Approximate values from a learned model for materials that may not exist (not first-principles results):

ML-r2SCANh run on ordered Cd0.25Zn0.75SiP2 (P-4, #81) (remark: without LO-TO splitting) finished: top zone-centre optical mode = 500 1/cm
ML-PBE0 run on Dy4SrRaO8 (Pmc21, #26) (remark: without LO-TO splitting) finished: top zone-centre optical mode = 628 1/cm
ML-HSE06 run on KLuO2 (R-3m) (remark: without LO-TO splitting) finished: top zone-centre optical mode = 506 1/cm
ML-r2SCANh run on CdK2GeSe2Te2 (Fmm2, #42) (remark: without LO-TO splitting) finished: top zone-centre optical mode = 265 1/cm
ML-r2SCAN run on SnScNaO4 (Pmc21, #26) (remark: without LO-TO splitting) finished: top zone-centre optical mode = 713 1/cm
ML-r2SCAN+rVV10 run on AlCdBS4 (I-4, #82) (remark: without LO-TO splitting) finished: top zone-centre optical mode = 624 1/cm
ML-r2SCAN+rVV10 run on ordered ZrTe0.5Se1.5 (P-6m2, #187) (remark: without LO-TO splitting) finished: top zone-centre optical mode = 253 1/cm
ML-r2SCAN+rVV10 run on Sr2BiAuS5 (Cmc21) (remark: without LO-TO splitting) finished: top zone-centre optical mode = 351 1/cm